Machine-learning estimates for real and hypothetical materials.

* ordered CsGaSn0.25Ge0.75O4 (space group R3, #146): ML-r2SCAN shifted to the HSE06 gap νd 45.7
* Fr2Cs6TiSn3F24 (space group P-4m2): ML-r2SCAN shifted to the HSE06 gap limiting efficiency of a 0.5-micrometre-thick solar cell based on the direct absorption spectrum 0.1 %
* Bi3 In2 Pd3 Rh2 Zr5 (space group Cm, #8): ML-DFT-r2SCAN single-crystal elastic constant C44 54.1 GPa
* Fe15 Ni17 (space group R-3m, #166): ML-DFT-r2SCAN mass density 8.46 g/cc
* Nd1 O6 P1 Sr2 (space group P2_1/c, #14), 300 K: ML-DFT-r2SCAN lattice thermal conductivity κL for 100 nm grains 1.92 W/(m K)
* Y8AsTe4Se3 (space group R-3m): ML-r2SCAN+rVV10 product of resistivity and mean free path 29.6 ×10⁻¹⁶ Ω m²
* In7 Ni1 Pt1 Te15 (space group P-3, #147): ML-DFT-r2SCAN −ε′/ε″ (633 nm) 0.00
* Ge4 In3 K3 S12 Se18 Sn8 (space group C222_1, #20): ML-DFT-r2SCAN maximum k_t² 0.31 %
* Sr4Si7Ni8Ge (space group I4/mmm): ML-DFT-r2SCAN vibrational free energy at 100 K 33.6 meV atom⁻¹
* CaPbZn2O2S2 (space group P3m1): ML-DFT-r2SCAN electron effective mass for density of states calculations 0.74 m_0
* F6 Ni1 Pd1 Sr1 (space group P-31c, #163): ML-r2SCAN+U isochoric specific heat capacity (298 K) 0.537 J/g·K
* Y3InS6 (space group Cmc21): ML-r2SCAN+rVV10 highest phonon frequency ω_max 377 cm^-1